{"compound": "CdMg₂Rb₃F₉", "space_group": "P3̄m1", "method": "ML-DFT (r2SCAN)", "hole eff. mass [m_e]": 5.9}
{"compound": "CsFr₂F₃", "space_group": "C2/m", "method": "ML-DFT (r2SCAN)", "hole eff. mass [m_e]": 3.09}
{"compound": "Ga₃Ba₃N₅", "space_group": "P1̄", "method": "ML-DFT (r2SCAN)", "hole eff. mass [m_e]": 2.11}
{"compound": "In₉Te₄Se₆I₃", "space_group": "P1̄", "method": "ML-r2SCAN+rVV10", "hole eff. mass [m_e]": 1.49}
{"compound": "TiSn3F10", "space_group": "Cmcm", "method": "ML-DFT (r2SCAN)", "hole eff. mass [m_e]": 2.92}
{"compound": "RhGaS₃", "space_group": "Immm", "method": "ML-DFT (r2SCAN)", "hole eff. mass [m_e]": 1.31}
{"compound": "K3Re2NCl10", "space_group": "P2/c", "method": "ML-r2SCAN+rVV10", "hole eff. mass [m_e]": 8.9}
{"compound": "Li₄NH", "space_group": "I4₁/a", "method": "ML-DFT (r2SCAN)", "hole eff. mass [m_e]": 3.11}